Approximate values from a learned model for possibly hypothetical materials (not first-principles results).

Calculations on PrMg2Fe3Ni9Pt9 (No. 69) with ML-DFT (r2SCAN) yield a plasma energy ħω_p of 3.6 eV.
With ML-r2SCAN+rVV10, we obtain for the (11-1) facet of GdLu3Pb2Se8 (No. 5) an ionization potential of 5.4 eV.
With ML-r2SCAN+rVV10, we obtain for the (0001) facet of LuIrCl (No. 164) a work function Φ of 4.9 eV.
With ML-r2SCAN+U, we obtain for NiYCoO4 (I4mm) a ΔHf of -2.1 eV per atom.
With ML-HSE06+SOC, we obtain for the GeSn (Sn fraction 0.125)/indium phosphide interface, coherently strained to (110)-oriented Si0.28125Ge0.71875 (remark: this method failed a lab check) an Ev(first layer) - Ev(second layer) of 1.0 eV.
With ML-DFT (r2SCAN), we obtain for the (100) facet of Ag4Ca2Cu6As4Se13 (No. 121) an ionization potential of 4.9 eV.
With ML-DFT (r2SCAN), we obtain for Cu2GeO3 (No. 36) an average electron effective mass of 0.6 m0.
Calculations on KAgCu2TeS (No. 3) with ML-r2SCANh yield an estimated energy band gap of 1.7 eV.